According to ML-r2SCAN, Au12As5 [I4/m, no. 87] has a predicted band gap of 0.00 eV.
At the ML-r²SCAN+rVV10 level, LiZn7Ag19Cl34 [Cmme] shows a predicted band gap of 2.14 eV.
At the ML-r2SCAN level, Zn2ZrRh2 [P41212, no. 92] shows a predicted band gap of 0.00 eV.
At the ML-r2SCAN level, Ti4Mn3As8 [P-4m2, no. 115] shows a predicted band gap of 0.00 eV.
At the ML-r²SCAN+rVV10 level, Ag10Te [Cmcm, no. 63] shows a predicted band gap of 0.00 eV.
At the ML-r2SCAN level, Ti6Ir7Ga16 [Fm-3m, no. 225] shows a predicted band gap of 0.00 eV.
According to ML-r2SCAN, IrFe24Zn7 [Cm, no. 8] has a predicted band gap of 0.00 eV.
At the ML-r²SCAN+rVV10 level, NaLaCdO3 [P-3m1, no. 164] shows a predicted band gap of 2.42 eV.
At the ML-r²SCAN+rVV10 level, LaMoSe3 [Pnma, no. 62] shows a predicted band gap of 0.59 eV.
According to ML-r2SCAN, Bi6Mo2O15 [P1] has a predicted band gap of 2.68 eV.
At the ML-r²SCAN+rVV10 level, ZnAcSbTe [P3m1] shows a predicted band gap of 0.75 eV.
According to ML-r²SCAN+U+rVV10, Li3MoCl8 [C222] has a predicted band gap of 0.83 eV.
At the ML-r2SCAN level, Tm2TaN2 [C2/c, no. 15] (remark: 4f levels left out) shows a predicted band gap of 0.00 eV.
At the ML-r2SCAN level, ThHf2SnO8 [I-42m, no. 121] shows a predicted band gap of 4.32 eV.
According to ML-r2SCAN, SrCe2PN5 [I4/mcm, no. 140] has a predicted band gap of 0.76 eV.
According to ML-r²SCAN+rVV10, Hf2MoP6S7O15 [P-1, no. 2] has a predicted band gap of 1.15 eV.